# Values estimated by a neural network for possibly hypothetical materials

Calculations on BL ZnAs2O4 with ML-r2SCAN+rVV10 (remark: this method failed a lab check) yield an interfacial work of separation of 0.353 J/m2.

With ML-r2SCAN+rVV10, we obtain for FePdSb6 in Pn-3 an estimated bandgap energy of 0.00 eV.

Calculations on the (201) surface of LiAlO2 in P41212 with ML-DFT (r2SCAN) yield an ionization potential of 5.63 eV.

Calculations on TlSb on amorphous Al2O3 with ML-DFT (r2SCAN) (remark: a learned potential made the glass; this method failed a lab check) yield an effective work function of 4.04 eV.